# A fitted model's guesses for real and hypothetical materials (not calculations)

We ran ML-r²SCAN+rVV10 on InBa3Sb3 (P1, No. 1) and found that its spacing of the two lowest CBs is 0.19 eV.

We ran ML-DFT (r2SCAN) on TlLiNaKF6 (C222, No. 21) and found that its spacing of the two lowest CBs is 1.79 eV.

When TlN3H9Cl3 (P-1, No. 2) is calculated with ML-r²SCAN+rVV10, the spacing of the two lowest CBs is 1.67 eV.

We ran ML-DFT (r2SCAN) on IrCrCS2N (P2_1, No. 4) and found that its spacing of the two lowest CBs is 0.12 eV.

When C15H14N2OLu (P-1, No. 2) is calculated with ML-r²SCAN+rVV10, the spacing of the two lowest CBs is 0.20 eV.

When Ni2O3H3Cl (Pnma, No. 62) is calculated with ML-DFT (r2SCAN), the spacing of the two lowest CBs is 0.04 eV.

We ran ML-r²SCAN+rVV10 on HBr (Pm) and found that its spacing of the two lowest CBs is 1.32 eV.

When Cd23H27N3O3S (P1) is calculated with ML-r²SCAN+rVV10, the spacing of the two lowest CBs is 1.47 eV.

When Sn2Ca6NF (Fm-3m, No. 225) is calculated with ML-DFT (r2SCAN), the spacing of the two lowest CBs is 0.00 eV.

When LuNaRb2As2 (Ibam, No. 72) is calculated with ML-r²SCAN+rVV10, the spacing of the two lowest CBs is 0.38 eV.

We ran ML-DFT (r2SCAN) on ReLiO4 (P-1, No. 2) and found that its spacing of the two lowest CBs is 0.00 eV.

We ran ML-r²SCAN+rVV10 on PuBr2Cl6 (C2/c, No. 15) and found that its spacing of the two lowest CBs is 0.06 eV.

We ran ML-DFT (r2SCAN) on TaGaPtO6 (P4_2nm, No. 102) and found that its spacing of the two lowest CBs is 0.35 eV.

When GeS (I4/m, No. 87) is calculated with ML-r²SCAN+rVV10, the spacing of the two lowest CBs is 0.36 eV.

We ran ML-DFT (r2SCAN) on Y2SiNbN5 (Cmc2_1, No. 36) and found that its spacing of the two lowest CBs is 0.64 eV.

When AlScMgS4 (Imma, No. 74) is calculated with ML-DFT (r2SCAN), the spacing of the two lowest CBs is 0.67 eV.

When C28F30N4O4 (P-1) is calculated with ML-r²SCAN+rVV10, the spacing of the two lowest CBs is 0.65 eV.

When ScYB2F12 (Fm-3m, No. 225) is calculated with ML-DFT (r2SCAN), the spacing of the two lowest CBs is 0.01 eV.

We ran ML-r²SCAN+rVV10 on K3Rb3H4Cl6 (I4mm) and found that its spacing of the two lowest CBs is 0.39 eV.

When CaKI3 (P2_1/m, No. 11) is calculated with ML-r²SCAN+rVV10, the spacing of the two lowest CBs is 0.13 eV.

When La3GeSb2Se9 (P2_1/c, No. 14) is calculated with ML-DFT (r2SCAN), the spacing of the two lowest CBs is 0.03 eV.

When ZrGeOF5 (P-1, No. 2) is calculated with ML-DFT (r2SCAN), the spacing of the two lowest CBs is 0.20 eV.

We ran ML-r²SCAN+rVV10 on Se17H16ClNO2 (P-1, No. 2) and found that its spacing of the two lowest CBs is 0.05 eV.

We ran ML-DFT (r2SCAN) on ZnBeZr2N4 (P4_2/mnm, No. 136) and found that its spacing of the two lowest CBs is 0.42 eV.